Q: What does ML-r²SCAN+rVV10 give for monoclinic Ra2SnTe3 in C2/c, no. 15?
A: The bulk modulus is 28.4 GPa.